These calculated values have been blurred a little, so none is exact

{"formula": "alpha-gallium mononitride", "case": "(C_N–Ge_Ga) defect complex", "xc": "approximate DFT-HSE06", "binding energy E_b (energy cost of separating the pair) for C_N^{×} + Ge_Ga^{•} → (C_N–Ge_Ga)^{•} [eV]": 0.78}
{"formula": "m-hafnium(IV) oxide", "case": "(In_Hf–Mg_Hf) defect complex", "xc": "approximate DFT-HSE06", "remark": "the host may rearrange around In_Hf–Mg_Hf(0); the host may rearrange around Mg_Hf(+1)", "binding energy E_b (energy cost of separating the pair) for In_Hf′ + Mg_Hf^{•} → (In_Hf–Mg_Hf)^{×} [eV]": 1.17}